Calculated results with some random noise added

{"compound": "monoclinic HfO2", "space_group": "P21/c", "system": "Lu_Hf-W_Hf pair", "method": "approximate HSE06", "binding energy (attraction positive) for Lu_Hf(-1) + W_Hf(0) → Lu_Hf–W_Hf(-1) [eV]": 0.09}
{"compound": "Al2O3", "space_group": "C2/m", "system": "W migration by the interstitial mechanism, θ-phase, charge +2, unpaired electrons: 2", "method": "approximate HSE06", "diffusion barrier (along [0 1 0]) [eV]": 1.69}